ML estimates for materials that may not exist.

trigonal Sc₃Zn₂Ga₄BO₁₄ [P3m1]
functional: ML-r2SCAN shifted to the HSE06 gap
predicted onset above band gap: 0.367 eV

triclinic C₁₀H₂₄Mg₂O₁₄ [P1̄]
functional: ML-r2SCAN+rVV10 shifted to the HSE06 gap
predicted onset above band gap: 0.106 eV

monoclinic lithium gallium oxide Li₇Ga₅O₁₂ [C2]
functional: ML-r2SCAN+U shifted to the HSE06 gap
predicted onset above band gap: 0.094 eV

orthorhombic CsZnIF₆ [Imma]
functional: ML-r2SCAN shifted to the HSE06 gap
predicted onset above band gap: 0.456 eV